Machine-learning estimates, not calculations

Crystal & Method & Remark & Ideal work of separation [J/m2] \\
\hline
P63/mmc Lu(10-10) on P63mc AlN(10-10) & ML-r²SCAN+rVV10 & this method failed a lab check: work of separation & 2.61 \\
BeO (10-10)/MgF2 (110) & ML-r²SCAN+rVV10 & - & 0.64 \\